Predictions of a model fitted to DFT (not calculations):

## orthorhombic CaGe$_3$Se$_4$ (space group Pmmm)
ML-r²SCAN+rVV10 results
hole effective mass: 0.127 m0

## tetragonal K4AsBr (space group I41/amd, #141)
ML-r²SCAN+rVV10 results
hole effective mass: 4.3 m0